Machine-learning estimates, not calculations

[surrogate HSE06] m-hafnium dioxide, (N_O–N_O) defect complex (remark: shallow levels aren't counted): (+/2+) defect level above the top of the valence band = 2.41 eV
[surrogate HSE06] alpha-aluminium oxide, (P_Al–N_i) defect complex (remark: shallow levels aren't counted): (2+/3+) defect level above the top of the valence band = 1.81 eV